Values estimated by a neural network for materials that may not exist (not first-principles results)

## In5Al (space group Cm)
ML-DFT (r2SCAN) results
ωp,min: 8.32 eV

## rhombohedral Hg4IrCu (space group R3m)
ML-DFT (r2SCAN) results
ωp,min: 3.88 eV

## In2Ta3Se6 (space group R32)
ML-DFT (r2SCAN) results
ωp,min: 0.77 eV

## hexagonal Cr3N2As (space group P6_3/mmc)
ML-DFT (r2SCAN) results
ωp,min: 1.60 eV

## tetragonal Y2Mn5Ga (space group I4mm)
ML-DFT (r2SCAN) results
ωp,min: 1.12 eV

## tetragonal Pr2Si2NiRh (space group I4_1md)
ML-DFT (r2SCAN) results
ωp,min: 2.42 eV

## monoclinic CaLuHf2N4 (space group P2/m)
ML-DFT (r2SCAN) results
ωp,min: 4.62 eV

## tetragonal La2GaIn (space group P4/mmm)
ML-DFT (r2SCAN) results
ωp,min: 3.21 eV

## YLaCu4Si2 (space group P21/c)
ML-DFT (r2SCAN) results
ωp,min: 2.70 eV

## Sc4Fe24Ag7Pd (space group Immm)
ML-DFT (r2SCAN) results
ωp,min: 3.41 eV

## orthorhombic K2SrIn14B14Ir21 (space group Pmm2)
ML-DFT (r2SCAN) results
ωp,min: 1.12 eV

## hexagonal GdCo3B2 (space group P6/mmm)
ML-DFT (r2SCAN) results
ωp,min: 2.36 eV

## PrAuGe (space group P63mc)
ML-DFT (r2SCAN) results
ωp,min: 1.34 eV

## trigonal Gd6AlGaCo2 (space group P-3m1)
ML-DFT (r2SCAN) results
ωp,min: 2.00 eV

## tetragonal KTa4O6 (space group P4/mmm)
ML-DFT (r2SCAN) results
ωp,min: 2.77 eV

## monoclinic Y4MnIr2Rh10 (space group Cm)
ML-DFT (r2SCAN) results
ωp,min: 2.49 eV

## Sr2RhCuIn4 (space group Amm2)
ML-DFT (r2SCAN) results
ωp,min: 3.45 eV

## TiRhNiMg (space group Pmmm)
ML-DFT (r2SCAN) results
ωp,min: 3.55 eV

## orthorhombic PbCu2Te3 (space group Imm2)
ML-DFT (r2SCAN) results
ωp,min: 2.51 eV

## La7Zr2FeSn (space group Imma)
ML-DFT (r2SCAN) results
ωp,min: 1.60 eV

## tetragonal CaTi6Ga14Pt3 (space group I4/mcm)
ML-DFT (r2SCAN) results
ωp,min: 1.76 eV

## tetragonal SrRh2Sc2 (space group P4/nmm)
ML-DFT (r2SCAN) results
ωp,min: 2.44 eV

## PdRu4ZnGa2 (space group Cm)
ML-DFT (r2SCAN) results
ωp,min: 2.61 eV

## hexagonal UPtFe (space group P-62m)
ML-DFT (r2SCAN) results
ωp,min: 2.18 eV